These calculated values have been blurred a little, so none is exact.

Result for SiO2 with a Be3W overlayer (remark: a learned potential made the glass), approximate r²SCAN level, unrelaxed work of separation: 2.17 J/m².
According to approximate HSE06, the metastable transition level below conduction band (+1/0) for the v_O–v_Sr pair in tetragonal strontium titanium oxide (remark: sensitive to the host's soft mode; the perfect host can distort, which the reference lacks) equals about 2.88 eV.
Q: What is the approximate HSE06 metastable transition level below conduction band (0/-1) for Zn on Ga's site next to a vacancy of As in zinc-blende GaAs (F-43m)? A: 0.72 eV.
The approximate HSE06 number for the segregation energy (from the interior of Si) of the Si0.75Ge0.25/Si(001) heterojunction with H incorporated interstitially at the interface (1.69·10¹⁴ at./cm²) (remark: the alloy is an ordered stand-in) is about 0.02 eV.
For the binding energy (positive if they attract) (Fermi level at the valence band's top) of the B_Si–H_i pair in beta-trisilicon tetranitride, approximate HSE06 yields about 0.26 eV.
With approximate r2SCAN+rVV10 with HSE06 band edges, the conduction offset (film less substrate) for F-43m TiNiSn(100) on C2/m Ga2O3(100) is about -0.58 eV.
The entry for a substitutional Sb impurity (Ge or Si site) at the Si0.75Ge0.25-on-Si(001) interface (1.69·10¹⁴ at./cm²) (remark: the alloy is an ordered stand-in) records the approximate r²SCAN energy relative to the main interface site (in place of Si, in the second atomic layer of Si) as 0.01 eV.
Approximate r²SCAN predicts the segregation energy (from the interior of In0.5Ga0.5P) for C substituting for As or P at the In0.5Ga0.5P/GaAs(001) interface (1.56·10¹⁴ at./cm²) to be -0.2 eV.
In the approximate r²SCAN description of Mn substituting for Ga or In at the In0.5Ga0.5P/GaAs(001) interface (1.56·10¹⁴ at./cm²), the segregation energy (from the interior of In0.5Ga0.5P) is 0.0 eV.
In the case of the v_O–H_i pair in C-type scandium(III) oxide (remark: at or just beyond a band edge in HSE06), the transition level below conduction band (-1/-2) from approximate HSE06 is about -0.02 eV.
Q: What is the approximate r²SCAN segregation energy per defect for the Σ11(113) copper grain boundary in a 2-fold cell with the atom at its largest-volume site removed and the atom at its smallest-volume site replaced by sulfur? A: -0.41 eV.
For the SiGe (Ge content 93.75%)/SiGe (Ge content 43.75%) heterojunction, (001) orientation, at the in-plane lattice constant of Ge, we find the approximate HSE06 + SOC hole barrier from the first layer into the second to be about 0.38 eV.
